Estimated by a model fitted to DFT

With ML-estimated DFT-HSE06, we obtain for an arsenic-on-aluminum substitution complexed with a boron-on-aluminum substitution in θ-alumina (remark: shallow levels aren't counted) a transition level above valence band (+2/+1) of 3.14 eV.
Calculations on a molybdenum-on-aluminum substitution complexed with manganese at an interstitial site in wurtzite aluminum nitride with ML-estimated DFT-HSE06 (remark: shallow levels aren't counted) yield a transition level above valence band (+4/+2) of 1.14 eV.